Surrogate-model predictions

crystal & theory & remark & work of separation [J/m²] \\
\hline
P-421c Pd4Se(100) on Cmcm ScGe2(001) & ML-r²SCAN+rVV10 & - & 3.6 \\
cubic LaSn$_{3}$(100) on top of hexagonal ZrB$_{2}$(10$\bar{1}$1) & ML-r²SCAN+rVV10 & - & 2.1 \\
cubic TmTl(111) on top of rhombohedral MoS$_{2}$(0001) & ML-r²SCAN+rVV10 & this method failed a lab check: work of separation & 1.5 \\
orthorhombic YGe(111) on top of tetragonal CuAu(101) & ML-r²SCAN+rVV10 & - & 2.2 \\
tetragonal NbPd$_{3}$(112) on top of TiSi$_{2}$(001) (Fddd) & ML-r²SCAN+rVV10 & - & 4 \\
cubic PtP$_{2}$(100) on top of cubic SiGe(110) & ML-r²SCAN+rVV10 & - & 2.4 \\
hexagonal YGa$_{2}$(0001) on top of hexagonal Ti$_{2}$GaC(0001) & ML-r²SCAN+rVV10 & - & 4 \\
cubic TiC(100) on top of tetragonal BaNb$_{7}$O$_{9}$(001) & ML-r²SCAN+rVV10 & - & 2.4 \\
hexagonal Os(10$\bar{1}$0) on top of hexagonal FeSn(0001) & ML-r²SCAN+rVV10 & - & 5.1 \\
R-3 ZnTiO3(0001) on P63/mmc LiNbO2(0001) & ML-r²SCAN+rVV10 & - & 1.8 \\
tetragonal Mo$_{5}$Ge$_{3}$(110) on top of trigonal TiTe$_{2}$(0001) & ML-r²SCAN+rVV10 & - & 1.2 \\
hexagonal LiPd(10$\bar{1}$1) on top of TiO$_{2}$(101) (P4$_{2}$/mnm) & ML-r²SCAN+rVV10 & this method failed a lab check: work of separation & 1.9 \\
cubic PdSb$_{2}$(111) on top of cubic LaNi$_{2}$(111) & ML-r²SCAN+rVV10 & - & 2.7 \\
Cmcm TiSi2(021) on I4/mmm TiGa3(112) & ML-r²SCAN+rVV10 & - & 2.3 \\
cubic YRh$_{2}$(111) on top of orthorhombic YAlO$_{3}$(110) & ML-r²SCAN+rVV10 & this method failed a lab check: work of separation & 2.5 \\
hexagonal TaSi$_{2}$(0001) on top of rhombohedral Ti$_{5}$Al$_{2}$C$_{3}$(0001) & ML-r²SCAN+rVV10 & - & 4.8 \\